Neural-network predictions for materials that may not exist (not first-principles results).

[ML-r2SCAN meta-GGA] iridium boride (IrB2) [Fm-3m]: longitudinal wave speed cL = 5.73 km s⁻¹
[ML-r2SCAN meta-GGA] intermetallic Zr2ScAl [Fm-3m]: longitudinal wave speed cL = 5.43 km s⁻¹
[ML-r2SCAN meta-GGA] intermetallic La3Ag2 [P-1]: longitudinal wave speed cL = 2.80 km s⁻¹
[ML-r2SCAN meta-GGA] CaTb2Al4Ge5Pd2 [I4/mmm]: longitudinal wave speed cL = 4.91 km s⁻¹